Machine-learning estimates, not calculations

Within ML-estimated r²SCAN+rVV10, a cubic MgAu (110)/bcc Ta (100) junction is found to have a work of separation of 2.93 J/m².
Within ML-estimated r²SCAN+rVV10, a triclinic HfZrO4 (001) [baddeleyite (001)]/cubic NaF (100) junction is found to have a work of separation of 0.78 J/m².